At the ML-r2SCAN with HSE06 band edges level, WN/Si(111) (remark: this method failed a lab check) shows an electron barrier of 0.32 eV. At the ML-r2SCAN with HSE06 band edges level, Co3B/Ge(111) (remark: this method failed a lab check) shows an electron barrier of 0.60 eV. According to ML-r2SCAN with HSE06 band edges, WIr3/AlGaN2(10-10) (remark: this method failed a lab check) has an electron barrier of 2.11 eV. At the ML-r2SCAN with HSE06 band edges level, NbCr2 on Ge(111) (remark: this method failed a lab check) shows an electron barrier of 0.52 eV.